Values estimated by a neural network for real and hypothetical materials

We ran ML-r²SCAN+U on Ga2MnO4 [Cmmm] (remark: without LO-TO splitting) and found that its highest phonon wavenumber at q = 0 (without LO–TO splitting) is 688 cm-1. When LiZr2PSeS [Imma] is calculated with ML-DFT-r2SCAN, the incompressibility is 91 GPa. We ran ML-r²SCAN+rVV10 on a Mg4CdTe5(10-10) slab [P3m1] and found that its specific surface energy is 0.4 J m⁻². When K2CsCdBr5 [Cmc2_1] is calculated with ML-r²SCAN+rVV10, the E_f is -1.7 eV atom⁻¹. We ran ML-r²SCAN+rVV10 on Mg0.41Al0.38Hf0.21O1.4 glass (remark: a learned potential made the glass) and found that its formation energy E_f is -3.3 eV atom⁻¹. When MnNbFeTe4 [P3] is calculated with ML-DFT-r2SCAN, the E_f is -0.4 eV atom⁻¹. When CdBe2S3 [Cmc2_1] is calculated with ML-DFT-HSE06, the predicted E_gap is 4.2 eV. We ran ML-DFT-r2SCAN on La2PbN [Imm2] and found that its ρ(300 K) is 81 μΩ cm. When a Ba2NdSbO6(0 0 1) slab [P2_1/c] (from the bulk band edges) is calculated with ML-DFT-HSE06 (remark: 4f levels left out), the ionisation energy is 5.3 eV. We ran ML-r²SCAN with HSE06 band edges on an As_S center in NiHg2GaS4 [I-4] (optimal growth conditions for forming the defect) (remark: further charges may be stable) and found that its defect formation energy with E_F halfway between the VBM and CBM is 1.0 eV. We ran ML-r²SCAN+rVV10 on BaNbO3 (111)/hexagonal Pt2Si (11-21) (remark: this method failed a lab check) and found that its work of interfacial separation is 3.5 J m⁻². We ran ML-DFT-r2SCAN on V on H-terminated diamond(111) and found that its interfacial energy is 1.6 J m⁻².